Estimates, from a fitted model

For each compound: ML-estimated energy gap [electron-volts]; ML-estimated Young's modulus [GPa]; ML-estimated coefficient of thermal conductivity [W/(cm K)]
LiCl0.1Br0.9, 7.32, 40.4, 0.0127
Br6Ge4Se, 2.49, 23.0, 0.0065
Ba2AsCl, 1.57, 41.7, 0.0150
Hg2.9Cd0.1Bi2S2Cl8, 3.23, 26.9, 0.00395
BaMn2Sb1.95As0.05, 0.41, 53, 0.0162
Mg0.82Cd0.18O, 5.11, 245, 0.080
K2.97Rb0.03Ga3Ge7S20, 3.22, 40.2, 0.0116
RbTaGeS5, 1.83, 41.5, 0.0096